Predictions of a model fitted to DFT for real and hypothetical materials (not calculations):

| compound | symmetry | theory | result |
|---|---|---|---|
| AgTe2 | Pnnm | ML-r²SCAN+rVV10 | density of electronic states at ε_F 0.48 per eV per atom |
| NaRa2ReO6 | Fm-3m | ML-r²SCAN shifted to the HSE06 gap | refractive index n (λ = 589 nm) 2.2 |
| triclinic GdZn3Ag3Sb5 | P1 | ML-r2SCAN | solar absorptance α_s (opaque) 50 % |
| orthorhombic GdHfO3 | Pnma | ML-r²SCAN+U | Debye temperature (Θ_D) 411 K |